# Estimates from a network trained on simulations for possibly hypothetical materials (not simulated directly)

LiBaBiSe3 [P21/m] by ML-r2SCAN+rVV10 -> estimated band gap 1.81 eV
LaxBi1−xAlO3 (x = 0.5)/BaTiO3 (substrate: Sr0.5Pb0.5TiO3(001)) by an ML model of a dielectric-dependent hybrid + spin-orbit coupling (remark: this method failed a lab check) -> valence band lineup (first layer measured from the second layer) 0.03 eV
fluorite-type HgF2, fluorine interstitial by ML-HSE06 hybrid DFT (remark: further charges may be stable) -> (+/0) charge transition level above the VBM 0.61 eV
BZrTaO6 [P-31m] by ML-r2SCAN meta-GGA -> bulk modulus B_0 235 GPa
rhombohedral V4Zn2WO14 [No. 148] by ML-HSE06, on the structure from r2SCAN+U -> high-frequency dielectric constant ε_∞ 4.50
Si1−xInx (x = 0.09375)/Si1−xGex (x = 0.1875) (substrate: GaAs(001)) by ML-HSE06 + spin-orbit coupling (remark: this method failed a lab check) -> conduction band lineup (second layer measured from the first layer) -0.01 eV
GaAs1−xSbx (x = 0.0625)/Si1−xGex (x = 0.75) (substrate: Cd0.3125Mg0.6875S(001)) by ML-HSE06 + spin-orbit coupling (remark: this method failed a lab check) -> valence band lineup (first layer measured from the second layer) -0.32 eV
tetragonal CdBe(SCN)4 [No. 82] by ML-r2SCAN meta-GGA -> G-modulus 4.88 GPa
glassy silicon lanthanum magnesium oxide (La/(Si+La+Mg) = 0.32, Mg/(Si+La+Mg) = 0.03) by ML-HSE06 hybrid DFT (remark: a learned potential made the glass) -> estimated E_gap (incl. tail states) 5.80 eV
trigonal Sc2Rh4O9 [No. 165], neutral vacant rhodium site, Rh-rich regime by ML-r2SCAN meta-GGA -> defect formation energy 2.08 eV
triclinic KScTl2GeB12 [No. 2], T/K = 300 by ML-r2SCAN meta-GGA -> isotopically pure κ_ph 6.9 W/(m K)
C2/c Al2Ge2O7(110) on I-42d AgInS2(101) by ML-r2SCAN+rVV10 with HSE06 band edges -> valence band lineup (film measured from the substrate) -2.71 eV